{"compound": "orthorhombic Sr₃AgHBrF₃", "space_group": "No. 44", "method": "ML-r2SCAN", "bulk modulus [GPa]": 36.9}